- Cd₂GeSiP₄ in I-4, Ge vacancy defect (v_Ge), at the chemical potential limit most favorable to the defect: ML-r2SCAN with HSE06 band edges (remark: further charges may be stable) defect formation energy at mid-gap 2.19 eV
- RbAlSiO4 in Pna21, P on Si's site, in the growth that favours it most: ML-r2SCAN with HSE06 band edges (remark: further charges may be stable) defect formation energy at mid-gap -0.48 eV
- AgCuHgGeTe₄ in I-4, As interstitial defect (Asᵢ): an ML model of the study of a defect (r2SCAN, against HSE06's band edges) (remark: further charges may be stable) ΔHf of the defect at EF = E_VBM + Eg/2 in its most favorable growth limit 1.88 eV
- CdZnSi₂P₄ in I-4, Li interstitial defect (Liᵢ): an ML model of the study of a defect (r2SCAN, against HSE06's band edges) (remark: further charges may be stable) ΔHf of the defect at EF = E_VBM + Eg/2 in its most favorable growth limit 0.64 eV
- YGaO₃ (yttrium gallium oxide) in Pnma, C interstitial defect (Cᵢ), at the chemical potential limit most favorable to the defect: ML-r2SCAN with HSE06 band edges (remark: further charges may be stable) defect formation energy at mid-gap 5.18 eV
- PbCO₃ (lead(II) carbonate) in Pnma, Au interstitial defect (Auᵢ), at the chemical potential limit most favorable to the defect: ML-r2SCAN with HSE06 band edges (remark: further charges may be stable) defect formation energy at mid-gap 2.17 eV
- HgS (mercury(II) sulfide) in P3₁21, H interstitial defect (Hᵢ): an ML model of the study of a defect (r2SCAN+rVV10, against HSE06's band edges) (remark: further charges may be stable) ΔHf of the defect at EF = E_VBM + Eg/2 in its most favorable growth limit 1.00 eV
- Cu₂ZnIn₂S₅ (copper zinc indium sulfide) in Cm, substitutional As impurity at the S site (As_S): an ML model of the study of a defect (r2SCAN, against HSE06's band edges) (remark: further charges may be stable) ΔHf of the defect at EF = E_VBM + Eg/2 in its most favorable growth limit 0.69 eV
- Fe₂O₃ (diiron trioxide) in C2/m, substitutional Mn impurity at the Fe site (Mn_Fe): an ML model of the study of a defect (r2SCAN, against HSE06's band edges, with one trapped carrier's self-interaction removed) (remark: further charges may be stable) ΔHf of the defect at EF = E_VBM + Eg/2 in its most favorable growth limit 0.17 eV
- CaO (burnt lime) in Fm-3m, H interstitial defect (Hᵢ): an ML model of the study of a defect (r2SCAN, against HSE06's band edges, with one trapped carrier's self-interaction removed) (remark: further charges may be stable) ΔHf of the defect at EF = E_VBM + Eg/2 in its most favorable growth limit 1.73 eV
- Y₆TcO₁₂ (yttrium technetium oxide) in R-3, substitutional F impurity at the O site (F_O), at the chemical potential limit most favorable to the defect: ML-r2SCAN with HSE06 band edges (remark: further charges may be stable) defect formation energy at mid-gap -0.43 eV
- CaMgS2 in I41/amd, Ca on Mg's site, in the growth that favours it most: ML-r2SCAN+rVV10 with HSE06 band edges (remark: further charges may be stable) defect formation energy at mid-gap 0.04 eV
- Cu2HfTe3 in C2/m, N on Te's site, in the growth that favours it most: ML-r2SCAN with HSE06 band edges (remark: further charges may be stable) defect formation energy at mid-gap 1.35 eV
- Ag₂CdMoSe₂S₂ in C2, substitutional N impurity at the S site (N_S), at the chemical potential limit most favorable to the defect: ML-r2SCAN with HSE06 band edges (remark: further charges may be stable) defect formation energy at mid-gap 2.60 eV
- triclinic Sr$_3$Ca$_3$Tl$_2$N$_6$ in P-1, thallium on the nitrogen site, growth conditions most conducive to defect formation: ML-r2SCAN with HSE06 band edges (remark: further charges may be stable) defect formation energy at mid-gap 2.56 eV
- dry ice (carbon dioxide), Mn interstitial defect (Mnᵢ): an ML model of the study of a defect (r2SCAN+rVV10, against HSE06's band edges) (remark: further charges may be stable) ΔHf of the defect at EF = E_VBM + Eg/2 in its most favorable growth limit 3.10 eV
- Zn4Ga5Al3O16 in R3m, interstitial O: an ML model of the study of a defect (r2SCAN, against HSE06's band edges) (remark: further charges may be stable) ΔHf of the defect at EF = E_VBM + Eg/2 in its most favorable growth limit 3.42 eV
- SrAl2O4 in P21, Si on Al's site, in the growth that favours it most: ML-r2SCAN with HSE06 band edges (remark: further charges may be stable) defect formation energy at mid-gap -0.99 eV
- GaAlSb₂ (gallium aluminum antimonide) in I-42d, substitutional Pm impurity at the Ga site (Pm_Ga), at the chemical potential limit most favorable to the defect: ML-r2SCAN+rVV10 with HSE06 band edges (remark: further charges may be stable) defect formation energy at mid-gap 2.49 eV
- rhombohedral Sm$_3$ScO$_6$ in R$\bar{3}$, #148, samarium antisite on the scandium site, growth conditions most conducive to defect formation: ML-r2SCAN with HSE06 band edges (remark: further charges may be stable) defect formation energy at mid-gap 0.40 eV
- Al₂VSe₄ (aluminum vanadium selenide) in P-3m1, Se vacancy defect (Va_Se), at the chemical potential limit most favorable to the defect: ML-r2SCAN+rVV10 with HSE06 band edges (remark: further charges may be stable) defect formation energy at mid-gap 1.80 eV
- LaVO₄ (lanthanum orthovanadate) in I4₁/amd, H interstitial defect (Hᵢ), at the chemical potential limit most favorable to the defect: ML-r2SCAN with HSE06 band edges (remark: further charges may be stable) defect formation energy at mid-gap 0.12 eV
- RaSiO₃ in R-3m, substitutional F impurity at the O site (F_O), at the chemical potential limit most favorable to the defect: ML-r2SCAN with HSE06 band edges (remark: further charges may be stable) defect formation energy at mid-gap -0.37 eV
- Cu2ZnSiTe3S in Cm, Mg on Cu's site, in the growth that favours it most: ML-r2SCAN with HSE06 band edges (remark: further charges may be stable) defect formation energy at mid-gap 1.33 eV
- AuPN₂ in I-42d, substitutional Ge impurity at the P site (Ge_P), at the chemical potential limit most favorable to the defect: ML-r2SCAN with HSE06 band edges (remark: further charges may be stable) defect formation energy at mid-gap 0.66 eV
- Sr₂GeO₄ (strontium orthogermanate) in Pnma, substitutional Mn impurity at the Sr site (Mn_Sr), at the chemical potential limit most favorable to the defect: ML-r2SCAN with HSE06 band edges (remark: further charges may be stable) defect formation energy at mid-gap 0.77 eV
- ZnTe in F-43m, Al on Zn's site, in the growth that favours it most: ML-r2SCAN+rVV10 with HSE06 band edges (remark: further charges may be stable) defect formation energy at mid-gap 0.32 eV
- SrCd₅O₆ (strontium cadmium oxide) in C2/m, substitutional F impurity at the O site (F_O), at the chemical potential limit most favorable to the defect: ML-r2SCAN with HSE06 band edges (remark: further charges may be stable) defect formation energy at mid-gap -1.12 eV
- ScSbTe₃ in Pnma, substitutional N impurity at the Sb site (N_Sb), at the chemical potential limit most favorable to the defect: ML-r2SCAN+rVV10 with HSE06 band edges (remark: further charges may be stable) defect formation energy at mid-gap 2.33 eV
- CaAsOF₅ in P1, F on the Ca site (F_Ca), at the chemical potential limit most favorable to the defect: ML-r2SCAN with HSE06 band edges (remark: further charges may be stable) defect formation energy at mid-gap 1.94 eV
- SrSe (strontium monoselenide) in Fm-3m, Li interstitial defect (Liᵢ), at the chemical potential limit most favorable to the defect: ML-r2SCAN+rVV10 with HSE06 band edges (remark: further charges may be stable) defect formation energy at mid-gap -0.41 eV
- Ca₃ZnTe₄ (calcium zinc telluride) in P-43m, Te on the Zn site (Te_Zn), at the chemical potential limit most favorable to the defect: ML-r2SCAN+rVV10 with HSE06 band edges (remark: further charges may be stable) defect formation energy at mid-gap 1.31 eV